Estimated by a model fitted to DFT

Crystal & Symmetry & System & Functional & Remark & Result \\
\hline
InGaZnO4 & P2/m & Si on Zn's site next to Zr on Zn's site, an ordered alloy & ML-estimated HSE & shallow levels aren't counted & (2+/4+) transition level below the conduction band 0.14 eV \\
4H-SiC & - & S_C-Sn_Si associate & ML-estimated HSE & shallow levels aren't counted & (+/2+) double donor level below the conduction band 0.65 eV \\
ordered Hf₀.₅Zr₀.₅O₂ & Pc, monoclinic & K_Hf-W_Zr associate, chemically ordered alloy & ML-predicted HSE & shallow levels aren't counted & (2+/3+) triple donor level below the conduction band 4.97 eV \\
α-Al₂O₃ & - & Y_Al-Zr_Al associate & surrogate HSE & shallow levels aren't counted & (-/0) acceptor level below the conduction band 1.12 eV \\
wurtzite AlN & - & Sb_Al-V_N associate & ML-estimated HSE & shallow levels aren't counted & donor ionization energy (0/+) 1.9 eV \\
2H-WSe₂ & P6₃/mmc, hexagonal & Ag_W-Naᵢ associate & surrogate HSE & shallow levels aren't counted & (-/0) acceptor level below the conduction band 0.89 eV \\
ferroelectric orthorhombic HfO₂ & - & Crᵢ-Kᵢ associate & ML-estimated HSE & shallow levels aren't counted & donor ionization energy (0/+) 1.31 eV \\
β-Ga₂O₃ & - & Ca_Ga-V_O associate & ML-HSE & shallow levels aren't counted & (-/+) transition level below the conduction band 0.91 eV \\